Approximate values from a learned model (not first-principles results).

Calculations on O<sub>8</sub>Pb<sub>5</sub>Se [No. 14] with ML-r2SCAN meta-GGA yield an energy spacing of the two uppermost valence bands of 0.00 eV.

With ML-r2SCAN meta-GGA, we obtain for Br<sub>4</sub>FLa<sub>5</sub> [No. 71] a Debye temperature (Θ<sub>D</sub>) of 199 K.